Hf15SiO32 in I-42m, O-site vacancy / an ML model of the study of a defect (r2SCAN, against HSE06's band edges, with one trapped carrier's self-interaction removed) (remark: further charges may be stable) / ΔHf of the defect at EF = E_VBM + Eg/2 in its most favorable growth limit -0.9 eV
Sn3(AsO4)F3 in R3, interchange of one F atom and one O atom, charge: 0 / ML-r2SCAN meta-GGA / formation energy of a pair of neighbouring anti-site defects 1.2 eV
PbTiO3(100) [Pm-3m]/GaSe(0001) [P6_3/mmc] interface / ML-r2SCAN+rVV10 (remark: this method failed a lab check) / interfacial work of separation 0.4 J/m2
mercury tungsten oxide (Hg3W3O16) in Pba2 / ML-r2SCAN meta-GGA / incompressibility 40 GPa
Al0.61B0.22Ti0.17O1.59 glass / ML-r2SCAN with HSE06's shift (remark: a learned potential made the glass; this method failed a lab check) / predicted Tauc gap energy ET 4.3 eV
Ba2Ir2Au3Sn in Cm / ML-r2SCAN meta-GGA / plasma energy 3.0 eV
Yb contact to InGaAs2(110) / ML-r2SCAN meta-GGA / specific interface energy γi -3.0 J/m2
molybdenum diphosphide in Cmc2_1 / ML-r2SCAN meta-GGA (remark: without LO-TO splitting) / top zone-centre optical mode 503 cm^-1
R-3 La4Ti3O12(10-14) on C2/m AlNbO4(001) / ML-r2SCAN+rVV10 (remark: this method failed a lab check) / interfacial work of separation 1.3 J/m2
EuFBr in P4/nmm / ML-r2SCAN meta-GGA (remark: without LO-TO splitting) / top zone-centre optical mode 300 cm^-1
cerium rhodium indium antimonide (CeRhIn4Sb) in P4/mmm, (001) slab / ML-r2SCAN+rVV10 / vacuum work function 4.3 eV
Te0.73Ga0.14Ge0.13 glass / ML-HSE06 hybrid DFT (remark: a learned potential made the glass) / predicted electronic band gap ignoring tail states 1.3 eV
Sc3Ge2Ru in Immm / ML-r2SCAN meta-GGA / electrical resistivity at 300 K 38 μΩ-cm
PrIr2Ga2 intermetallic in P4/nmm / ML-r2SCAN meta-GGA (remark: without LO-TO splitting) / top zone-centre optical mode 243 cm^-1
a-HfO2 covered by Mo3Re / ML-r2SCAN meta-GGA (remark: a learned potential made the glass) / rigid work of separation 2.8 J/m2
europium platinum titanium telluride (EuPtTiTe5) in C2/m, (201) slab / ML-r2SCAN+rVV10 / vacuum work function 5.0 eV
palladium iridium oxide (PdIrO4) in P2/m / ML-r2SCAN+rVV10 / formation enthalpy -0.7 eV/atom
Ba3Pt2In3 intermetallic in Cmcm / ML-r2SCAN meta-GGA / formation enthalpy -0.7 eV/atom
ZnO(0001)A [P6_3mc]/ZnSnSb2(110) [I-42d] interface / ML-r2SCAN+rVV10 (remark: this method failed a lab check) / interfacial work of separation 1.3 J/m2
scandium hafnium nitride (Sc2Hf5N8) in I4/mmm / ML-r2SCAN meta-GGA / incompressibility 241 GPa
Ti6AlRu3Zn2O2 in P4/mmm / ML-r2SCAN meta-GGA / G-modulus 91 GPa
1L-antimonene on a Pt(100) electrode / ML-r2SCAN+rVV10 with HSE06 band edges (remark: this method failed a lab check) / electron injection barrier 1.0 eV
Nb3Te contact to Ge(100) / ML-r2SCAN with HSE06 band edges (remark: this method failed a lab check) / electron injection barrier 0.6 eV
ZrNiZn2 in R-3m / ML-r2SCAN meta-GGA / predicted E_gap 0.0 eV